Compound	Space group	Case	Theory	Migration barrier E_m [eV]
Sc2Au	I4/mmm	Sc migration by the vacancy mechanism, path: the easiest	ML-r²SCAN on a learned potential's paths	0.64
arsenic (As)	R-3m	arsenic vacancy diffusion, path: the easiest	ML-r²SCAN+rVV10 on a learned potential's paths	0.48
Ga1 O2 Tl1	R-3m	thallium vacancy diffusion, ion charge: 1, path: the easiest	ML-HSE06 on a learned potential's paths	0.60
Li1 O8 Sb3	C2/c	interstitial lithium (Li_i) diffusion, ion charge: 1, path: the easiest	ML-r²SCAN on a learned potential's paths	0.78
ordered CaS0.75Se0.25	P-43m	interstitial selenium (Se_i) diffusion, path: the easiest	ML-r²SCAN+rVV10 on a learned potential's paths	0.51
ordered SnSe0.25S0.75	P-1	tin vacancy diffusion, ion charge: 2, path: the easiest	ML-r²SCAN+rVV10 on a learned potential's paths	0.81
GaB7N8	Cm	B migration by the vacancy mechanism, charge: 3, path: the easiest	ML-r²SCAN on a learned potential's paths	2.43
Ge2 Mg8 Rh1	C2/m	rhodium vacancy diffusion, path: the easiest	ML-r²SCAN on a learned potential's paths	1.96
Ag1 Li1 Se1	Pmn21	silver vacancy diffusion, ion charge: 2, path: the easiest	ML-HSE06 on a learned potential's paths	0.17
C2 Nb2 Pt1 Ru5	P4/mbm	interstitial ruthenium (Ru_i) diffusion, path: the easiest	ML-r²SCAN on a learned potential's paths	0.64
In2 Mg1 N4 Si1	P21	interstitial nitrogen (N_i) diffusion, path: the easiest	ML-HSE06 on a learned potential's paths	1.53
Ga3 Se1 Te2	Cmcm	interstitial gallium (Ga_i) diffusion, ion charge: 2, path: the easiest	ML-r²SCAN on a learned potential's paths	0.47